Estimates for ideal, clean interfaces

Formula & Theory & Remark & Result \\
\hline
BiTi8O7(010) [Cmmm] deposited on Na2PtO2(001) [Immm] & surrogate r2SCAN+rVV10 & this method failed a lab check: work of separation & work of separation per unit area 1.1 J m-2 \\
R-3 Mo3Te4(01-12) on F-43m BeSe(110) & surrogate r2SCAN+rVV10 & this method failed a lab check: work of separation & work of separation per unit area 0.3 J m-2 \\
NaInSe2(10-11) [R-3m] deposited on GaGeTe(0001) [R-3m] & surrogate r2SCAN+rVV10 & - & work of separation per unit area 0.2 J m-2 \\
ScB12(110) [Fm-3m] deposited on TiIr3(110) [Pm-3m] & surrogate r2SCAN+rVV10 & - & work of separation per unit area 4.9 J m-2 \\
AlInP2(001) [P-4m2] [zincblende (100)] deposited on LaYO3(100) [Pnma] & surrogate r2SCAN+rVV10 & - & work of separation per unit area 1 J m-2 \\
BeS(100) [F-43m] deposited on Mg2Sn(110) [Fm-3m] & surrogate r2SCAN+rVV10 & - & work of separation per unit area 0.8 J m-2 \\
MgPd(111) [Pm-3m] deposited on ScPt3(100) [Pm-3m] & surrogate r2SCAN+rVV10 & - & work of separation per unit area 3.4 J m-2 \\
YSe(100) [Fm-3m] deposited on MoSe2(0001) [P63/mmc] & surrogate r2SCAN+rVV10 & this method failed a lab check: work of separation & work of separation per unit area 0.6 J m-2 \\
Ta3Al2C(100) [P4132] deposited on Gd2Ti2O7(100) [Fd-3m] & surrogate r2SCAN+rVV10 & this method failed a lab check: work of separation & work of separation per unit area 2.2 J m-2 \\
La2O3(0001) [P-3m1] deposited on LiC(101) [Immm] & surrogate r2SCAN+rVV10 & - & work of separation per unit area 0.6 J m-2 \\
Pm-3m MgPd(110) on P-62m CaAgAs(10-10) & surrogate r2SCAN+rVV10 & this method failed a lab check: work of separation & work of separation per unit area 1.9 J m-2 \\
Ag2O3(010) [Fdd2] deposited on TaON(100) [P21/c] & surrogate r2SCAN+rVV10 & - & work of separation per unit area 1.9 J m-2 \\
BaAu2P4(001) [Fddd] deposited on BaAgP(10-10) [P63/mmc] & surrogate r2SCAN+rVV10 & - & work of separation per unit area 1 J m-2 \\
Sc5Si3(10-10) [P63/mcm] deposited on ZrN(100) [Fm-3m] & surrogate r2SCAN+rVV10 & - & work of separation per unit area 2.3 J m-2 \\
P21/c MoO2(100) on F-43m ZnTe(110) & surrogate r2SCAN+rVV10 & this method failed a lab check: work of separation & work of separation per unit area 0.5 J m-2 \\
GaSe(0001) [P63/mmc] deposited on YCuS2(100) [Pnma] & surrogate r2SCAN+rVV10 & - & work of separation per unit area 0.3 J m-2 \\
NbC(100) [Fm-3m] deposited on CsS(011) [Immm] & surrogate r2SCAN+rVV10 & this method failed a lab check: work of separation & work of separation per unit area 0.4 J m-2 \\
NbRh3(110) [Pm-3m] deposited on CsPbBr3(010) [Pnma] & surrogate r2SCAN+rVV10 & this method failed a lab check: work of separation & work of separation per unit area 1.6 J m-2 \\
Hf3Ge2(110) [P4/mbm] deposited on NbB2(10-11) [P6/mmm] & surrogate r2SCAN+rVV10 & - & work of separation per unit area 3.3 J m-2 \\
CrB(010) [Cmcm] deposited on Nb5N6(10-10) [P63/mcm] & surrogate r2SCAN+rVV10 & - & work of separation per unit area 4.1 J m-2 \\
Ni(001) on a Nb2C(01−11) substrate & surrogate r2SCAN+rVV10 & this method has passed no lab check, and failed one on pairs that react & interface separation energy 4.2 J m-2 \\
I4/mmm In(101) on Fd-3m MgCu2(100) & surrogate r2SCAN+rVV10 & - & work of separation per unit area 2 J m-2 \\
PdCoO2(01-15) [R-3m] deposited on SiO2(01-11) [P3221] & surrogate r2SCAN+rVV10 & this method failed a lab check: work of separation & work of separation per unit area 1.4 J m-2 \\
NbPd3(001) [I4/mmm] deposited on Ti8C5(01-12) [R-3m] & surrogate r2SCAN+rVV10 & - & work of separation per unit area 3.8 J m-2 \\
TiC(100) [Fm-3m] deposited on TiNiSn(110) [F-43m] & surrogate r2SCAN+rVV10 & this method failed a lab check: work of separation & work of separation per unit area 2.5 J m-2 \\
Fm-3m ZrN(100) on Fm-3m HgF2(111) & surrogate r2SCAN+rVV10 & this method failed a lab check: work of separation & work of separation per unit area 3.3 J m-2 \\
TaC(100) [Fm-3m] deposited on Pm(0001) [P63/mmc] & surrogate r2SCAN+rVV10 & - & work of separation per unit area 2.5 J m-2 \\
Fm-3m Ir(111) on P4/mmm FePt(100) & surrogate r2SCAN+rVV10 & - & work of separation per unit area 4.9 J m-2 \\
ScPdSb(110) [F-43m] deposited on CdZnTe2(112) [P-4m2] [zincblende (110)] & surrogate r2SCAN+rVV10 & - & work of separation per unit area 1.5 J m-2 \\
NiAl(110) [Pm-3m] deposited on Mo(110) [Im-3m] & surrogate r2SCAN+rVV10 & - & work of separation per unit area 4.3 J m-2 \\
Ti2InN(10-10) [P63/mmc] deposited on SnO2(100) [P42/mnm] & surrogate r2SCAN+rVV10 & this method failed a lab check: work of separation & work of separation per unit area 2.4 J m-2 \\
YP(100) [Fm-3m] deposited on PtGe2(110) [Pnnm] & surrogate r2SCAN+rVV10 & - & work of separation per unit area 1.2 J m-2 \\